According to ML-r2SCAN, glassy Zr₁₆.₄Ba₁₃.₂Ta₅.₆Si₄.₈O₄₀.₈N₁₉.₂ (remark: a learned potential made the glass) has a zero-frequency dielectric constant of 18.
According to ML-DD-RSH-CAM, a bismuth vacancy in Al3BiTe6 (C2) (remark: further charges may be stable) has a (-/0) CTL above the VBM of 0.4 eV.
According to ML-r2SCAN, Bi8OP3S4 (R-3m) has a bulk elastic modulus of 52 GPa.
According to ML-HSE06, AlOs4TeTi2 (P4/mmm) has an estimated band gap of 0.0 eV.
According to ML-r2SCAN, NaNd2HO3 (Immm) has an electron effective mass m* of 0.7 m0.
According to ML-r²SCAN+rVV10, RuAl(110) bonded to TiB(210) (remark: this method failed a lab check) has a W_sep of 4.4 J/m^2.
At the ML-r2SCAN level, the Ag3Zn/amorphous ZrO2 interface (remark: a learned potential made the glass; this method failed a lab check) shows an effective metal work function of 4.0 eV.
According to ML-r²SCAN+rVV10, a neutral tellurium vacancy in Ag2GeMgTe4 (I-42m) (under tellurium-rich conditions) has a formation energy of 1.8 eV.
At the ML-r2SCAN level, the (211) facet of Ge2Li2Mg (I4/mmm) shows a γ_surf of 0.6 J/m^2.
At the ML-r2SCAN level, La3BC2O (Cmcm) shows a heat of formation of -1.2 eV per atom.
At the ML-DD-RSH-CAM level, P vacancy in Rb3Na2CuP2 (P63/mmc) (remark: further charges may be stable) shows a (0/+) CTL above the VBM of 1.7 eV.
At the ML-r2SCAN level, the (101) facet of Al10N20Na5Ta3V2 (P21) shows an ionization energy of 4.2 eV.
At the ML-r²SCAN+rVV10 level, Au6Hg2O8Se4Zn (Pmn21) shows an effective mass (holes) of 1.7 m0.
At the ML-HSE06 level, ordered Cs0.5Rb0.5VHg2Se4 (Pc) shows an estimated band gap of 1.8 eV.
According to ML-r2SCAN, In11Fe (P2/m) has an estimated band gap of 0.0 eV.
At the ML-r²SCAN+rVV10 level, Ba5Bi10Li10Na6Tl4 (P-1) shows an effective mass (holes) of 0.4 m0.